Surrogate-model predictions

Formula	Theory	Remark	Work of separation [J/m²]
gold (111)/Ga-terminated Ti2GaC (0001) interface	estimated r2SCAN+rVV10	this method has passed no lab check, and failed one on pairs that react	2.59
Rh(001) on MoB2(01−12) (rhombohedral MoB2 structure)	estimated r2SCAN+rVV10	this method has passed no lab check, and failed one on pairs that react	4.84
SrNb4O6 (001) on top of PdP2O6 (010)	estimated r2SCAN+rVV10	this method failed a lab check: work of separation	1.79
Fm-3m NbC(100) on P4132 Mo3Al2C(100)	estimated r2SCAN+rVV10	-	3.19
molybdenum phosphide (10-11) on top of palladium monosilicide (011)	estimated r2SCAN+rVV10	-	2.8
palladium monosilicide (101) on top of molybdenum (110)	estimated r2SCAN+rVV10	-	3.84
iron monosilicide (110) on top of lead sulfide (110)	estimated r2SCAN+rVV10	-	1.57
ruthenium (10-11) on top of barium iodide (100)	estimated r2SCAN+rVV10	this method failed a lab check: work of separation	0.93
Cmcm Y3Ge4(001) on I41/amd Sn(100)	estimated r2SCAN+rVV10	-	1.39
Sr3Ti2O7 (001) on top of calcium zirconate (010)	estimated r2SCAN+rVV10	-	2.63
rhodium (111)/tantalum disilicide (10−11) interface	estimated r2SCAN+rVV10	this method has passed no lab check, and failed one on pairs that react	4.75
I41/amd YSi2(001) on R-3 La4Ti3O12(10-14)	estimated r2SCAN+rVV10	this method failed a lab check: work of separation	0.95
molybdenum (110)/Ti-terminated pentatitanium trisilicide (0001) interface	estimated r2SCAN+rVV10	this method has passed no lab check, and failed one on pairs that react	3.76
cerium (111)/calcium fluoride (111) interface	estimated r2SCAN+rVV10	this method failed a lab check: a work of adhesion's change between two substrates	0.66
MgPd (110) on top of yttrium dodecaboride (100)	estimated r2SCAN+rVV10	-	2.63
platinum (110) on top of strontium oxide (100)	estimated r2SCAN+rVV10	this method failed a lab check: work of separation	1.39
platinum (100) on top of dysprosium dihydride (111)	estimated r2SCAN+rVV10	-	3.96
lanthanum monotelluride (100) on top of Nb4AlC3 (0001)	estimated r2SCAN+rVV10	-	1.86
copper (111) on top of TbZn (111)	estimated r2SCAN+rVV10	-	2.71
titanium disilicide (111) [Fddd] on top of dinickel boride (101)	estimated r2SCAN+rVV10	-	4.15
hafnium pentatelluride (010) on top of zirconium silicate (100)	estimated r2SCAN+rVV10	this method failed a lab check: work of separation	0.21
vanadium diboride (10-11) on top of scandium monotelluride (10-13)	estimated r2SCAN+rVV10	-	2.26
gold (110) on top of rhombohedral barium titanate (11-20)	estimated r2SCAN+rVV10	this method failed a lab check: work of separation	0.9
RbYS2 (0001) on top of uranyl fluoride (0001)	estimated r2SCAN+rVV10	-	0.42
Pd13Te3 (111) on top of CaCd2As2 (0001)	estimated r2SCAN+rVV10	this method failed a lab check: work of separation	2.13
LaMg (110) on top of trinickel silicide (110)	estimated r2SCAN+rVV10	-	3.67
tantalum disilicide (10-10) on top of cobalt disilicide (110)	estimated r2SCAN+rVV10	-	3.5
cubic gallium nitride (110) on top of yttrium scandate (001)	estimated r2SCAN+rVV10	-	2.43
Ti5Al2C3 (0001) on top of lanthanum dihydride (111)	estimated r2SCAN+rVV10	-	2.05
thorium monoselenide (100) on top of arsenic triselenide (010)	estimated r2SCAN+rVV10	this method failed a lab check: work of separation	1.66
zirconium monotelluride (10-11) on top of barium bromide (100)	estimated r2SCAN+rVV10	this method failed a lab check: work of separation	0.9
tungsten mononitride (0001) on top of germanium (111)	estimated r2SCAN+rVV10	this method failed a lab check: work of separation	3.23